Machine-learning estimates, not calculations

The Cl–Ga complex (Cl_Si–Ga_Si) in 4H-SiC was studied in ML-predicted HSE06 (remark: shallow levels aren't counted), where its (0/-1) defect level above the top of the valence band equals 2.58 eV. Interstitial La (La_i) diffusion in hexagonal tungsten selenide (WSe2) (No. 194) (bulk 2H, q=+3) was studied in ML-r2SCAN, where its migration barrier equals 1.61 eV. The Pt–Ru complex (Pt_Si–Ru_Si) in Si was studied in ML-estimated HSE06 (remark: shallow levels aren't counted), where its (0/-1) defect level below the bottom of the conduction band equals 0.2 eV. Within estimated HSE06, the Fe–Sc complex (Fe_Al–Sc_Al) in aluminum nitride (AlN) is found to have a complex binding energy ((Fe_Al-Sc_Al)^× formed from Fe_Al^× + Sc_Al^×, isolated defects minus complex) of 0.05 eV. Within estimated HSE06, the Si–vacancy complex (Si_O–Va_O) in m-HfO2 (remark: shallow levels aren't counted) is found to have a (-2/-3) defect level above the top of the valence band of 5.66 eV. Within estimated HSE06, the In–Co complex (In_Zr–Co_i) in monoclinic ZrO2 is found to have a complex binding energy ((In_Zr-Co_i)^••• formed from In_Zr^× + Co_i^•••, isolated defects minus complex) of 0.56 eV. Within estimated HSE06, Sn on Ga's site next to a vacancy of P in zinc-blende GaP (F-43m) is found to have a complex binding energy ((Sn_Ga-Va_P)′′ formed from Sn_Ga^• + Va_P′′′, isolated defects minus complex) of 1.91 eV. Nb on Si's site next to Sr on Si's site in alpha-quartz SiO2 (P3221) was studied in surrogate HSE06 (remark: shallow levels aren't counted), where its (+1/0) defect level below the bottom of the conduction band equals 5.78 eV. Within ML-predicted HSE06, interstitial Hf (Hf_i) diffusion in zinc selenide (ZnSe) (q=+3) is found to have a migration barrier of 1.55 eV. The Nb–Cr complex (Nb_Mg–Cr_i) in magnesium oxide (MgO) was studied in estimated HSE06 (remark: shallow levels aren't counted), where its (+1/0) defect level below the bottom of the conduction band equals 1.31 eV. Within estimated HSE06, the F–Ga complex (F_O–Ga_Y) in bixbyite Y2O3 is found to have a complex binding energy ((F_O-Ga_Y)^• formed from F_O^• + Ga_Y^×, isolated defects minus complex) of 0.51 eV. The Ga–Mn complex (Ga_Zr–Mn_i) in monoclinic ordered Hf0.5Zr0.5O2 (No. 7) (ordered alloy) was studied in ML-predicted HSE06, where its complex binding energy ((Ga_Zr-Mn_i)′ formed from Ga_Zr′ + Mn_i^×, isolated defects minus complex) equals 0.55 eV. Within surrogate HSE06, the Te–Cu complex (Te_O–Cu_i) in zinc oxide (ZnO) is found to have a complex binding energy (Fermi energy at the conduction band edge, isolated defects minus complex) of 0.33 eV. Interstitial Co (Co_i) diffusion in cadmium telluride (CdTe) (q=+2) was studied in surrogate HSE06, where its migration barrier equals 0.54 eV. The Mg–Ti complex (Mg_Al–Ti_Al) in aluminum arsenide (AlAs) was studied in surrogate HSE06, where its complex binding energy (Fermi energy at mid-gap, isolated defects minus complex) equals 0.39 eV. The W–vacancy complex (W_B–Va_B) in c-BN was studied in ML-predicted HSE06, where its complex binding energy ((W_B-Va_B)′ formed from W_B^• + Va_B′′, isolated defects minus complex) equals 4 eV. An interstitial Ni atom paired with an interstitial vanadium atom in corundum (Al2O3) was studied in ML-estimated HSE06, where its complex binding energy (Fermi energy at the valence band edge, isolated defects minus complex) equals -2.72 eV. Within ML-HSE06, the Mo–S complex (Mo_Zn–S_i) in sphalerite (ZnS) (remark: shallow levels aren't counted) is found to have a (-1/-2) defect level above the top of the valence band of 3.37 eV. Within estimated HSE06, the Y–Fe complex (Y_Ga–Fe_i) in gallium nitride (GaN) (remark: shallow levels aren't counted) is found to have a (+3/+2) defect level above the top of the valence band of 0.16 eV. The La–O complex (La_Be–O_Be) in wurtzite BeO was studied in estimated HSE06 (remark: shallow levels aren't counted), where its (+1/0) defect level above the top of the valence band equals 4.9 eV. Within estimated r2SCAN, interstitial He (He_i) diffusion in monoclinic gallium oxide (Ga2O3) (No. 12) (β-phase, q=0) is found to have a migration barrier of 0.56 eV. The In–Ni complex (In_Ga–Ni_Ga) in gallium arsenide (GaAs) was studied in ML-predicted HSE06, where its complex binding energy ((In_Ga-Ni_Ga)′ formed from In_Ga^× + Ni_Ga′, isolated defects minus complex) equals -0.02 eV. Within ML-estimated r2SCAN, vacancy-mediated Lu diffusion on the C sublattice in cubic tantalum carbide (TaC) (No. 225) (rock-salt) is found to have a migration barrier of 4.68 eV. Within ML-estimated HSE06, the Nb–Zn complex (Nb_Mo–Zn_Mo) in 2H-MoS2 is found to have a complex binding energy ((Nb_Mo-Zn_Mo)′ formed from Nb_Mo′ + Zn_Mo^×, isolated defects minus complex) of 0.15 eV.